Estimates for ideal, clean interfaces

When rhombohedral Bi2Te3(0001)/rhombohedral NaTmS2(10-14) is calculated with estimated r2SCAN+rVV10, the work of separation is 0.29 J/m².
When orthorhombic Sr2SnS4(010)/orthorhombic Ca2Si(001) is calculated with estimated r2SCAN+rVV10, the work of separation is 1.03 J/m².
We ran estimated r2SCAN+rVV10 on tetragonal ZnGeP2(110)/orthorhombic GdAlO3(100) and found that its work of separation is 1.47 J/m².
When WB(112) with a Pt(111) overlayer is calculated with estimated r2SCAN+rVV10 (remark: this method has passed no lab check, and failed one on pairs that react), the work of separation is 4.35 J/m².
When rhombohedral PdCoO2(01-15)/monoclinic MoO2(010) is calculated with estimated r2SCAN+rVV10, the work of separation is 1.65 J/m².
When hexagonal MgB2(0001)/hexagonal Y5Ge3(0001) is calculated with estimated r2SCAN+rVV10, the work of separation is 3.74 J/m².
We ran estimated r2SCAN+rVV10 on P-6m2 WN(0001) on I-4 Ni3P(110) and found that its work of separation is 4.34 J/m².
When tetragonal Nb5Si3(101)/M'-type GdTaO4(001) is calculated with estimated r2SCAN+rVV10 (remark: this method failed a lab check: work of separation), the work of separation is 1.83 J/m².
We ran estimated r2SCAN+rVV10 on R-3 BaSnF6(01-12) on Immm K2PtS2(001) and found that its work of separation is 0.38 J/m².
We ran estimated r2SCAN+rVV10 on Pnma PtGe(001) on I4/mcm Cr5B3(101) and found that its work of separation is 3.72 J/m².
We ran estimated r2SCAN+rVV10 on I4/m Nb4N5(001) on Pm-3m HfRu(100) and found that its work of separation is 3.96 J/m².
When hexagonal Li3P(0001)/rhombohedral KTbS2(0001) is calculated with estimated r2SCAN+rVV10, the work of separation is 0.4 J/m².
We ran estimated r2SCAN+rVV10 on hexagonal Sc5Si3(0001)/tetragonal CdAs2(100) (remark: this method failed a lab check: work of separation) and found that its work of separation is 2.31 J/m².
We ran estimated r2SCAN+rVV10 on Fd-3m YNi2(111) on P63/mmc Li3P(10-10) (remark: this method failed a lab check: work of separation) and found that its work of separation is 2.12 J/m².
We ran estimated r2SCAN+rVV10 on cubic HoTl(110)/tetragonal Sr2ZnN2(001) (remark: this method failed a lab check: work of separation) and found that its work of separation is 1.24 J/m².
We ran estimated r2SCAN+rVV10 on ζ-Fe2N-type V2C(110)/cubic LaZn(100) and found that its work of separation is 3.47 J/m².